# ML estimates for real and hypothetical materials

ML-r2SCAN+rVV10, against HSE06's band edges run on SiI2 in Pnma, interstitial Ge finished: defect's deepest level, from the nearer band edge = 0.72 eV
ML-r2SCAN, against HSE06's band edges run on BaLaRhTiO₆ in P2₁/m, No. 11, Na in an interstitial position (Naᵢ) finished: defect's deepest level, from the nearer band edge = 0.55 eV
ML-r2SCAN+rVV10, against HSE06's band edges run on KAgI2 in P-421m, Sr on K's site finished: defect's deepest level, from the nearer band edge = 0.65 eV
ML-r2SCAN+rVV10, against HSE06's band edges run on HgTiO₃ in R-3, No. 148, N replacing O (NO) finished: defect's deepest level, from the nearer band edge = 1.46 eV
ML-r2SCAN, against HSE06's band edges run on Ga₃BiO₆ in R-3, No. 148, vanadium replacing Ga finished: defect's deepest level, from the nearer band edge = 1.88 eV
ML-r2SCAN, against HSE06's band edges run on Y₂Mo₃O₁₂ in Pba2, No. 32, Zr replacing Mo (ZrMo) finished: defect's deepest level, from the nearer band edge = 2.14 eV
ML-r2SCAN, against HSE06's band edges run on Si₁₉Te₈ in R3c, No. 161, P replacing Te (PTe) finished: defect's deepest level, from the nearer band edge = 0.377 eV
ML-r2SCAN, against HSE06's band edges run on Ge₃SiO₈ in P3₂21, No. 154, Cl in an interstitial position (Clᵢ) finished: defect's deepest level, from the nearer band edge = 2.36 eV
ML-r2SCAN, against HSE06's band edges run on ZrSn₂O₆ in P-31m, No. 162, S in an interstitial position (Sᵢ) finished: defect's deepest level, from the nearer band edge = 2.24 eV
ML-r2SCAN, against HSE06's band edges run on SiO₂ in P3₂21, No. 154, Rb in an interstitial position (Rbᵢ) finished: defect's deepest level, from the nearer band edge = 1.40 eV
ML-r2SCAN+rVV10, against HSE06's band edges run on Bi₄As₂S₃ in P-3m1, No. 164, C in an interstitial position (Cᵢ) finished: defect's deepest level, from the nearer band edge = 0.228 eV
ML-r2SCAN+rVV10, against HSE06's band edges run on LiTlSe in P4/nmm, No. 129, Br in an interstitial position (Brᵢ) finished: defect's deepest level, from the nearer band edge = 0.435 eV
ML-r2SCAN, against HSE06's band edges run on Ag₃AsS₄ in Pmn2₁, No. 31, Zn in an interstitial position (Znᵢ) finished: defect's deepest level, from the nearer band edge = 0.66 eV
ML-r2SCAN+rVV10, against HSE06's band edges run on BaSn₂S₃ in P2₁/m, No. 11, Al in an interstitial position (Alᵢ) finished: defect's deepest level, from the nearer band edge = 0.78 eV
ML-r2SCAN, against HSE06's band edges run on LuHf₂O₄N in Cmcm, No. 63, Sc replacing Hf (ScHf) finished: defect's deepest level, from the nearer band edge = 0.95 eV
ML-r2SCAN, against HSE06's band edges run on Ca₄SnAs₄ in P2₁, No. 4, H in an interstitial position (Hᵢ) finished: defect's deepest level, from the nearer band edge = 0.409 eV
ML-r2SCAN, against HSE06's band edges run on ZnS in P63mc, interstitial H finished: defect's deepest level, from the nearer band edge = 1.37 eV
ML-r2SCAN, against HSE06's band edges run on Na4Ir3O8 in P4132, interstitial F finished: defect's deepest level, from the nearer band edge = 0.427 eV
ML-r2SCAN, against HSE06's band edges run on MgCdSi₂P₄ in I-4, No. 82, Al replacing Si (AlSi) finished: defect's deepest level, from the nearer band edge = 0.287 eV
ML-r2SCAN, against HSE06's band edges run on LuNbO₄ in C2/c, No. 15, Hf replacing Nb (HfNb) finished: defect's deepest level, from the nearer band edge = 0.98 eV
ML-r2SCAN+rVV10, against HSE06's band edges run on Cd₄Te₂SeS in I-42m, No. 121, H in an interstitial position (Hᵢ) finished: defect's deepest level, from the nearer band edge = 0.220 eV
ML-r2SCAN, against HSE06's band edges run on InAlP₂ in P-4m2, No. 115, Co replacing Al (CoAl) finished: defect's deepest level, from the nearer band edge = 0.60 eV
ML-r2SCAN, against HSE06's band edges run on AlNbO₄ in C2/m, No. 12, Sb replacing Al (SbAl) finished: defect's deepest level, from the nearer band edge = 1.46 eV
ML-r2SCAN, against HSE06's band edges run on CdZnS2 in P-4m2, P on S's site finished: defect's deepest level, from the nearer band edge = 1.00 eV
ML-r2SCAN, against HSE06's band edges run on BP in F-43m, No. 216, Os replacing B (OsB) finished: defect's deepest level, from the nearer band edge = 0.81 eV
ML-r2SCAN, against HSE06's band edges run on cubic ZrW₂O₈ in P2₁3, No. 198, Y replacing Zr (YZr) finished: defect's deepest level, from the nearer band edge = 1.39 eV
ML-r2SCAN+rVV10, against HSE06's band edges run on MgScVS4 in Imma, Sn on V's site finished: defect's deepest level, from the nearer band edge = 0.69 eV
ML-r2SCAN, against HSE06's band edges run on ZnAlBO₄ in Pnma, No. 62, H in an interstitial position (Hᵢ) finished: defect's deepest level, from the nearer band edge = 1.41 eV
ML-r2SCAN, against HSE06's band edges run on ZnAl₆O₁₀ in Cm, No. 8, Na in an interstitial position (Naᵢ) finished: defect's deepest level, from the nearer band edge = 0.74 eV
ML-r2SCAN, against HSE06's band edges run on ZnAl₂GeN₄ in I-42m, No. 121, F in an interstitial position (Fᵢ) finished: defect's deepest level, from the nearer band edge = 1.62 eV
ML-r2SCAN, against HSE06's band edges run on Rb₂Cu₂TeS in P2₁/m, No. 11, Ni replacing Cu (NiCu) finished: defect's deepest level, from the nearer band edge = 0.70 eV
ML-r2SCAN, against HSE06's band edges run on RaBaGaNbO₆ in F-43m, No. 216, Cl in an interstitial position (Clᵢ) finished: defect's deepest level, from the nearer band edge = 2.18 eV